Estimates for ideal, clean interfaces

When Na(111) grown on TiAlN2(001) [rock salt (100)] is calculated with surrogate r2SCAN+rVV10, the ideal work of separation is 0.51 J/m².